# Estimates from a network trained on simulations for known or invented materials (not calculations)

We ran ML-r2SCAN with HSE06 band edges on FeB4 on BeTe(001) (remark: this method failed a lab check) and found that its electron injection barrier is 1.68 eV. We ran ML-r2SCAN+rVV10 with HSE06 band edges on Nb3Pt(111) [Pm-3n] on a TbPO4(110) [I41/amd] substrate (remark: this method failed a lab check; 4f levels left out) and found that its electron injection barrier is 2.74 eV. We ran ML-r2SCAN+rVV10 on orthorhombic ordered Sr0.25Ca0.75Se (#65) and found that its modulus of rigidity is 35.8 GPa. We ran ML-r2SCAN with HSE06 band edges on palladium at the titanium position in monoclinic Ti4Ba2O9F2 (#12) (optimal growth conditions for forming the defect) (remark: further charges may be stable) and found that its midgap formation energy is 1.09 eV. When triclinic radium cobalt tantalum oxide (Ra3CoTa2O9) (#2) (for T = 300 K) is calculated with ML-r2SCAN+U, the κ_lat without phonon-isotope scattering is 3.5 W/(m·K). We ran ML-r2SCAN+rVV10 with HSE06 band edges on NbRh3(110) [Pm-3m] on a KF(100) [Fm-3m] substrate, coincidence cell 2 (remark: this method failed a lab check) and found that its electron injection barrier is 1.69 eV. When carbon diffusing interstitially in monoclinic titanium barium carbide (Ti2Ba2C3) (#12) (path: the easiest) is calculated with ML-r2SCAN on a learned potential's paths, the activation barrier for hopping is 1.05 eV. When the Y–Mo antisite pair in orthorhombic yttrium molybdenum oxide (YMoO4) (#65) (charge: 0) is calculated with ML-r2SCAN+U, the energy cost of swapping two nearby atoms is 1.64 eV. When monoclinic SrSeGe2O6 (#15) is calculated with ML-r2SCAN+U, the estimated band gap Eg is 3.28 eV. When RbNdS2(10-11) [R-3m] on a LaP(100) [Fm-3m] substrate is calculated with ML-r2SCAN+rVV10 (remark: this method failed a lab check), the work of separation is 0.45 J m-2. We ran ML-r²SCAN on a W3Au gate on a-Al2O3 (remark: a learned potential made the glass) and found that its unrelaxed work of separation is 1.45 J m-2. We ran ML-PBEsol on rhombohedral lanthanum vanadium copper silicide (La4V8Cu3Si9) (#148) and found that its K0 is 123 GPa.